compound; symmetry; theory; elastic constant (C33) [GPa]
Pt2CrS6; C2/m; ML-r²SCAN+rVV10; 113
Sr2AuZnN (strontium gold zinc nitride); P21/m; ML-r2SCAN meta-GGA; 77
ordered Na10.5Li0.5Ca2BrCl14; P-1; ML-r2SCAN meta-GGA; 51
SnCsSbS; R3m; ML-r²SCAN+rVV10; 40